Estimated by a model fitted to DFT

crystal & space group & case & theory & remark & result \\
\hline
WS2 & P63/mmc & migration of interstitial La, bulk 2H, charge +3 & ML-estimated r2SCAN & - & kinetic barrier to long-range diffusion 1.46 eV \\
wurtzite GaN & - & Na_i interstitial beside Be substituting for Ga & ML-HSE06 & - & binding energy (Fermi level at the valence band's top) 0.44 eV \\
bixbyite Sc2O3 & - & Mn on interstitial sites with charge +3 & ML-estimated HSE06 & - & migration enthalpy 1.34 eV \\
4H-SiC & - & Cl_C-Ga_C pair & ML-predicted HSE06 & shallow levels aren't counted & transition level above valence band (-1/-2) 3.14 eV \\
c-BN & - & vanadium interstitial paired with a Be-on-B substitution & surrogate HSE06 & shallow levels aren't counted & transition level above valence band (+1/0) 3.82 eV \\
Ru & P63/mmc & Cu on the Ru site paired with a Ru vacancy, hcp & surrogate r2SCAN & - & long-range migration barrier 2.08 eV \\
rutile GeO2 & P42/mnm & In_Ge-Cr_i pair & surrogate HSE06 & - & energy lowering upon pairing, In_Ge(-1) + Cr_i(+2) → In_Ge–Cr_i(+1) 1.07 eV \\
rock-salt ZrN & - & Zr-site Ag with an adjacent Zr vacancy & ML-estimated r2SCAN & - & activation energy for migration 3.25 eV \\
α-Al2O3 & R-3c & complex of an As_O substitution and an extra, interstitial Ni atom & surrogate HSE06 & shallow levels aren't counted & energy of the +3/+2 transition above the valence band top 1.75 eV \\
rutile TiO2 & - & F_O–V_O pair in the +1 charge state & surrogate r2SCAN & - & migration barrier 1.7 eV \\
diamond cubic Si & Fd-3m & extra, interstitial manganese atom next to a silicon interstitial & ML-estimated HSE06 & shallow levels aren't counted & energy of the 0/-1 transition above the valence band top 1.13 eV \\
CuAu-I ordered InGaAs2 & P-4m2 & Fe_Ga-Na_Ga pair, an ordered alloy & surrogate HSE06 & - & E_B (neutral) 0.28 eV \\